InBa2O4 (I-4); ML-r2SCAN+rVV10; B0: 74 GPa
Bi2DyO4Cl (P4/mmm), Eu on the Bi site, defect formation energy minimized over growth conditions; ML-r2SCAN with HSE06 band edges (remark: further charges may be stable); defect formation energy E^f for a mid-gap Fermi level: 0.40 eV
Zn0.4375Mg0.5625S0.5625Se0.4375/AlGaP (87.5% Al) heterostructure, coherently strained to (001)-oriented GaAs; ML-HSE06 + spin-orbit coupling (remark: this method failed a lab check); valence band offset of Zn0.4375Mg0.5625S0.5625Se0.4375 with respect to Al0.875Ga0.125P: -0.98 eV
SnTi2Sr3O9 (P21/m), (3 0 1) surface plane; ML-RPBE; H adsorption energy (RPBE): -0.30 eV
Ti (Im-3m), dilute Sc solute; ML-r²SCAN; enthalpy of solution from the pure element: 0.56 eV
N impurity in Au at T = 900 K; ML-r²SCAN; intergranular segregation free energy: -0.29 eV
Zr3Sr14H7N11 (P-1); ML-r²SCAN; electron effective mass m*: 1.18 m_0
In0.0625Al0.3125Ga0.625Sb/AlAs0.125P0.1875Sb0.6875 on InAs(001); ML-HSE06 + spin-orbit coupling (remark: this method failed a lab check); valence band offset of In0.0625Al0.3125Ga0.625Sb with respect to AlAs0.125P0.1875Sb0.6875: 0.48 eV
InGaAs (31.25% In)/InAlP (18.75% In) heterostructure, coherently strained to (001)-oriented GaSb; ML-HSE06 + spin-orbit coupling (remark: this method failed a lab check); conduction band offset of In0.1875Al0.8125P with respect to In0.3125Ga0.6875As: 0.54 eV
Sn3HfO8 (P2/m), (2 0 1) surface plane; ML-r2SCAN+rVV10; ionization energy: 7.61 eV
FeCuICl3 (P1); ML-HSE06; predicted VBM–CBM gap: 1.91 eV
MoSc6O12 (R-3); ML-r²SCAN; B0: 183 GPa
LaScO3/BaSn0.25Ti0.75O3 on PbHfO3(001); an ML model of a dielectric-dependent hybrid + spin-orbit coupling (remark: this method failed a lab check); valence band offset of LaScO3 with respect to BaSn0.25Ti0.75O3: -0.13 eV
Rb2Na3NpTlAg3O8 (P1); ML-r²SCAN; predicted VBM–CBM gap: 0.94 eV
InNaF4 (P31); ML-r²SCAN; predicted VBM–CBM gap: 5.08 eV
Pt4MgScSi2 (Amm2); ML-r²SCAN; B0: 172 GPa